Q: What does ML-r²SCAN give for HBiCrWO8 in No. 82?
A: The effective mass (holes) is 2.40 mₑ.

Q: What does ML-r²SCAN give for Sr2Si in No. 62?
A: The effective mass (holes) is 0.62 mₑ.

Task: estimate the ML-r2SCAN+U result for Sr2YCu2BiO7 in Ima2.
Answer: effective mass (holes) 0.51 mₑ

Task: estimate the ML-r²SCAN result for Tl2Si2O7 in No. 92.
Answer: effective mass (holes) 5.0 mₑ